Properties predicted by machine learning for known or invented materials:

With ML-r2SCAN+rVV10 with HSE06 band edges, we obtain for the palladium(001)/Li-terminated lithium aluminate (101) interface a φ_Bn of 3.20 eV.

Calculations on the zinc(0001)/tantalum(V) nitride (110) interface with ML-r2SCAN+rVV10 with HSE06 band edges yield a φ_Bn of 0.27 eV.

Calculations on the nickel(111)/lanthanum indate (100) interface with ML-r2SCAN+rVV10 with HSE06 band edges yield a φ_Bn of 1.56 eV.

Calculations on the calcium(111)/sodium tantalate (001) interface with ML-r2SCAN+rVV10 with HSE06 band edges yield a φ_Bn of -0.14 eV.

With ML-r2SCAN+rVV10 with HSE06 band edges, we obtain for the copper(111)/Zr-terminated calcium zirconate (010) interface a φ_Bn of 2.31 eV.

Calculations on Cr(110) on PbO(001) (litharge structure) with ML-r2SCAN+rVV10 with HSE06 band edges yield a φ_Bn of 0.54 eV.

With ML-r2SCAN+rVV10 with HSE06 band edges, we obtain for Bi(0001) on MgO(110) (rock salt structure) a φ_Bn of 3.68 eV.

With ML-r2SCAN+rVV10 with HSE06 band edges, we obtain for the zirconium(0001)/lanthanum aluminate (10−10) interface a φ_Bn of 1.21 eV.